Machine-learning estimates, not calculations

{"formula": "YF3", "sg": "Pnma", "case": "Sc migration by the interstitial mechanism, orthorhombic, charge +1", "xc": "surrogate r²SCAN", "migration barrier [eV]": 1.12}
{"formula": "wurtzite AlN", "sg": "P6_3mc, hexagonal", "case": "V_Al-mediated Ba_Al diffusion, q = -4", "xc": "ML-estimated r²SCAN", "migration barrier [eV]": 2.91}
{"formula": "GeO2", "sg": "P3121", "case": "N migration by the interstitial mechanism, α-quartz, charge -3", "xc": "estimated r²SCAN", "migration barrier [eV]": 1.56}
{"formula": "zinc-blende BN", "sg": "F-43m, cubic", "case": "interstitial Br (Br_i) diffusion, q = -1", "xc": "estimated r²SCAN", "migration barrier [eV]": 1.66}
{"formula": "bixbyite Y2O3", "sg": "Ia-3, cubic", "case": "V_Y-mediated Hf_Y diffusion, q = -2", "xc": "surrogate r²SCAN", "migration barrier [eV]": 3.24}
{"formula": "SiC", "sg": "P63mc", "case": "Zr migration by the vacancy mechanism, 4H, on C's site, paired with a vacancy of C, charge 0", "xc": "surrogate r²SCAN", "migration barrier [eV]": 5.8}
{"formula": "NiSi", "sg": "Pnma", "case": "Zn migration by the vacancy mechanism, orthorhombic, on Si's site, paired with a vacancy of Si", "xc": "ML-r²SCAN", "migration barrier [eV]": 1.78}
{"formula": "La2O3", "sg": "P-3m1", "case": "Te migration by the interstitial mechanism, hexagonal, charge -2", "xc": "ML-predicted r²SCAN", "migration barrier [eV]": 0.97}